P63mc MgTe(10-10) on F-43m InAs(111)A / ML-r2SCAN+rVV10 with HSE06 band edges / valence band discontinuity ΔE_v (positive if higher in MgTe): -0.9 eV
BaMoO3(100)/Ba2Nb5O9(001) interface / ML-r2SCAN+rVV10 (remark: this method failed a lab check) / ideal work of separation (W_sep): 3.2 J/m^2
ScGaSiO5 (P4mm), neutral Vac_O, O-rich / ML-r2SCAN / formation enthalpy: 4.6 eV
amorphous SiO2/HfO2 with an oxide layer of 75% Ga and 25% B / ML-r2SCAN (remark: a learned potential made the glass; this method failed a lab check; the HfO2 is largely crystalline) / threshold voltage shift: 0.10 V
Pt2NbAl (Fm-3m) / ML-PBEsol / electron-phonon resistivity at 300 K: 97 μΩ·cm
MgRu (Pm-3m), (110) surface plane / ML-r2SCAN+rVV10 / work function: 4.2 eV
K2Ag2InO4 (P-1) / ML-r2SCAN+U / estimated bandgap: 0.5 eV
iridium(100) on sodium hydride (100), coincidence cell 2 / ML-r2SCAN+rVV10 with HSE06 band edges (remark: this method failed a lab check) / electron injection barrier: 0.9 eV
U2TiS5 (Pnma), (203) surface / ML-r2SCAN / surface energy per unit area: 0.8 J/m^2
Hf6Fe7Si7Ge (R-3m) / ML-r2SCAN / free-carrier plasma frequency: 1.5 eV
Ba2Ti4O9F2 (C2/m), N_O / ML-DD-RSH-CAM (remark: further charges may be stable) / (+/0) charge transition level above the VBM: 1.3 eV
hafnium monosilicide (001)/silicon triboride (110) interface / ML-r2SCAN+rVV10 (remark: this method failed a lab check) / ideal work of separation (W_sep): 2.7 J/m^2
tungsten mononitride (10-10) on hexagonal molybdenum disulfide (0001) / ML-r2SCAN+rVV10 with HSE06 band edges (remark: this method failed a lab check) / electron injection barrier: 0.8 eV
Pd2As contact to silicon(110), with S segregation / ML-r2SCAN with HSE06 band edges (remark: this method failed a lab check) / electron injection barrier: 0.5 eV
MnInO(AsO4) (P-1) / ML-r2SCAN+U / CBM effective mass: 0.4 m₀
AgZnBTe3 (Cm), (001) surface plane / ML-r2SCAN+rVV10 / IP: 4.9 eV
Ga3Nb (Fm-3m), (110) surface plane / ML-r2SCAN+rVV10 / work function: 4.3 eV
NdInTe3 (R3m), temperature: 300 / ML-r2SCAN+rVV10 / isotopically pure average lattice thermal conductivity at room temperature (r2SCAN, BTE): 2.6 W/(m·K)
CaCr2S4 (Fd-3m), (331) surface plane / ML-r2SCAN+rVV10 / surface energy per unit area: 1.0 J/m^2
Rb4PoMo4O16 (C2/c), Ho_Po / ML-r2SCAN with HSE06 band edges (remark: further charges may be stable; 4f levels left out) / acceptor ionization energy (0/-): 1.5 eV
Ni73Bi27 metallic glass / ML-r2SCAN (remark: a learned potential made the glass; the modulus is about 15% above a fully relaxed glass's) / Young's modulus E: 61 GPa
Ba3(SbO3)As (P63/mmc), As_O, optimal growth conditions for forming the defect / ML-r2SCAN with HSE06 band edges (remark: further charges may be stable) / formation energy for E_F in the middle of the band gap: 2.6 eV
HfCu2PtSi (I4mm) / ML-r2SCAN / bulk modulus K: 180 GPa
MoAl5 contact to SiGe(100) / ML-r2SCAN with HSE06 band edges (remark: this method failed a lab check) / electron injection barrier: 0.6 eV
MnSn3Sb4Se4 (P-4m2) / ML-r2SCAN / free-carrier plasma frequency: 1.9 eV
PdTiAs (P213), (100) surface plane / ML-RPBE / E_ad of N using RPBE: -0.7 eV
MoPd3 (R-3m) / ML-r2SCAN / free-carrier plasma frequency: 6.6 eV
Cr7Te (P2/m) / ML-HSE06 / estimated bandgap: 0.0 eV
Ag3NbS4 (P-43m), H_i / ML-HSE06 (remark: further charges may be stable) / (+/0) charge transition level above the VBM: 1.3 eV
R-3 Ba2BiSbO6(11-20) on Pm-3m LaMg(110) / ML-r2SCAN+rVV10 (remark: this method failed a lab check) / ideal work of separation (W_sep): 3.2 J/m^2
Ca2H4C8Se3S3 (P-4m2), at T = 300 K / ML-r2SCAN+rVV10 / κ_L (isotopically pure): 1.6 W/(m·K)
KVO(PO4) (Pna21) / ML-r2SCAN / static dielectric constant ε_0: 8